Formula	Functional	Remark	Electron barrier [eV]
TaB2 on a Si(110) substrate	ML-r2SCAN with HSE06 band edges	this method failed a lab check	0.45